Estimates, from a fitted model

Columns: ML-estimated E_g [electron-volts]; ML-estimated mean atomic volume [Å^3]; ML-estimated formation enthalpy [eV/atom]; ML-estimated coefficient of thermal conductivity [W/(m K)]
YbRbBr3 (Pnma, No. 62), 2.68 36 -2.20 0.66
LaBiTeSeO, 0.25 26 -1.72 1.08
Sn2SeO3 (Cm), 2.19 16.1 -1.51 9.3
Pb0.94Eu0.06S, 0.67 26 -0.60 1.30
WSO, 1.87 14.7 -1.40 37.3
Tb2Si1.96Ge0.04Se2O5, 3.49 17.0 -2.98 2.66
Y4SbAsS9, 1.88 22 -1.61 0.93
Sb0.75Bi0.25SeBr, 1.68 28 -0.46 0.68
FeSb1.96As0.04S4, 0.93 22 -0.37 1.36
C4.98Co0.02H3Te, 1.86 13.3 0.21 3.52
Ba2Co0.8Mn0.2As2, 0.37 29 -0.97 0.98
Rb6BaTeS3, 2.87 39 -1.42 0.87
NaLa6OsS12, 1.38 23 -2.05 1.08
CsHgSb, 0.48 39 -0.41 0.98
TaZn2O3, 2.31 12.4 -2.07 3.24
Dy0.1Nd2.9BS3O3, 2.58 17.6 -2.87 1.89
Rb2Ba2ReBr10, 2.38 35 -1.76 0.52
VNa2Br3O11, 2.84 14.8 -0.68 1.28
Li0.04Na0.96ScO2, 5.99 11.7 -3.14 7.3
SrSnS3, 1.68 23 -1.32 1.02
Ge0.2Te0.2Ba0.8Se0.8, 2.01 34 -1.82 0.65
Gd2Te0.98Se0.02O2, 2.31 19.7 -3.23 3.46
Tb3In5Te9S3, 1.05 30 -0.95 0.62
GaTa(PbO3)2, 3.28 13.1 -2.13 1.82